rhombohedral Tl2CuPb3O12 (space group R-3m, #166)
functional: ML-r2SCAN meta-GGA
formation energy per atom: -0.70 eV per atom

orthorhombic Ca3Cu6Si5 (space group Immm, #71)
functional: ML-r2SCAN meta-GGA
formation energy per atom: -0.35 eV per atom

SrMg3Pd (space group Pm-3m)
functional: ML-r2SCAN meta-GGA
formation energy per atom: -0.30 eV per atom

monoclinic MgSc3Cu3Se3S2 (space group P2_1, #4)
functional: ML-r2SCAN meta-GGA
formation energy per atom: -1.28 eV per atom

orthorhombic PbRuO4 (space group Cmmm, #65)
functional: ML-r2SCAN meta-GGA
formation energy per atom: -1.05 eV per atom

Tl2Ta3NbO11 (space group P212121)
functional: ML-r2SCAN meta-GGA
formation energy per atom: -2.70 eV per atom

monoclinic C10H12CoN2O6S (space group C2/c, #15)
functional: ML-r²SCAN+rVV10
formation energy per atom: -0.46 eV per atom

triclinic Ca12IrV7O32 (space group P1, #1)
functional: ML-r2SCAN meta-GGA
formation energy per atom: -2.94 eV per atom

LuTi12Mn3B12C15 (space group I-4m2)
functional: ML-DFT (PBEsol)
formation energy per atom: -0.69 eV per atom

monoclinic Sr3NiBi3 (space group C2/m, #12)
functional: ML-r²SCAN+rVV10
formation energy per atom: -0.76 eV per atom

RbSr3TaO6 (space group R-3c)
functional: ML-r2SCAN meta-GGA
formation energy per atom: -2.98 eV per atom

cubic ZrAlIn (space group F-43m, #216)
functional: ML-r2SCAN meta-GGA
formation energy per atom: -0.27 eV per atom